Rough figures, taken from calculations and perturbed at random.

The n-type Schottky barrier obtained with approximate r2SCAN with HSE06 band edges for Lu on GaP(001) (remark: this method failed a lab check: a barrier's change between two contacts on one III–V crystal; this method failed a lab check: a barrier's change between two nitrides or other such compounds on Si or Ge) is about 0.9 eV.
At the approximate DFT (r2SCAN) level, the complex binding energy for Ga_Al[0] + Mg_Al[0] → (Ga_Al–Mg_Al)[0] (energy cost of separating the pair) for Ga on Al's site next to Mg on Al's site in alpha-Al2O3 (R-3c) is about -0.25 eV.
Within approximate r2SCAN+rVV10, the work of separation W_sep for Pd(111) on KCl(001) (rock salt structure) (remark: this method failed a lab check: a work of adhesion's change between two substrates) comes to about 0.86 J/m^2.
Note on Ir-vacancy-assisted migration of Ir-site Pd in iridium (Ir): activation energy of diffusion with approximate DFT (r2SCAN) is about 4.28 eV.
What does approximate r2SCAN (VASP, relaxed) give for the segregation energy relative to the bulk of silicon contacted by amorphous Ti0.50Si0.50 (wide sample 3) with Ga in place of Si at site 3 of plane 5 (4 neighboring Si atoms)? -0.88 eV.
We consider interstitial Hf diffusion in rhombohedral aluminum oxide (Al2O3) (R-3c, corundum, 2+ charge state), for which the approximate hybrid DFT (HSE06) migration energy along [0 0 1] is 2.5 eV.
When the HfS2(0001) [P-3m1]/Bi2Te2S(0001) [R-3m] interface is treated with approximate r2SCAN+rVV10, the work of separation W_sep is about 0.95 J/m^2.
Approximate hybrid DFT (HSE06) predicts the complex binding energy for neutral defects (energy cost of separating the pair) for an Y-on-Zr substitution paired with a H interstitial in monoclinic zirconium dioxide (P21/c) to be about 4.75 eV.
For a system consisting of a Ca-on-Hf substitution paired with a Lu-on-Hf substitution in baddeleyite-type hafnia (remark: the host may rearrange around Ca_Hf–Lu_Hf(-1)), the approximate DFT (r2SCAN) (1-/3-) CTL above the VBM is about 1.06 eV.
The segregation energy from bulk Si that approximate DFT (r2SCAN) assigns to N_Ge or N_Si at the Si0.5Ge0.5/Si(001) interface (impurity sheet density 1.69×10¹⁴ cm⁻²) (remark: another sort of site lies lower; the alloy is an ordered stand-in) is about -0.1 eV.
The approximate hybrid DFT (HSE06) data give the metastable (0/1-) CTL above the VBM for a Ti-on-Hf substitution paired with a H interstitial in hafnon (hafnium orthosilicate) as 5.49 eV.
For a C-on-O substitution paired with an O vacancy in monoclinic zirconium dioxide (P21/c) (remark: C_O–v_O(+6) may not be converged), the (6+/0) CTL above the VBM expected from approximate DFT (r2SCAN) is 1.96 eV.
For an Al-on-Hf substitution paired with a C-on-O substitution in monoclinic HZO (HfZrO4) (Pc, ordered alloy structure), approximate DFT (r2SCAN) gives the lowest total energy found for defects 4.2 Å apart minus that of the nearest pair in the -3 charge state as about -0.24 eV.
